Estimates, from a fitted model

# ML-estimated elastic stiffness c_11 [GPa]; ML-estimated enthalpy of formation [eV/atom]; ML-estimated atomic volume Ω [Å³ per atom]
InAsPtS6 89, -0.36, 20.8
Al0.9Sb0.1 112, -0.04, 18.11
Ir0.74Co0.26 467, 0.02, 13.47
GeZn2 107, -0.04, 17.98
Cs2SeBr6 19.3, -1.08, 34.1
TiGaB2 390, -0.67, 10.50
Ba3Ga2Ge3O12 134, -2.55, 15.45
ZrI4 18.1, -1.01, 41.2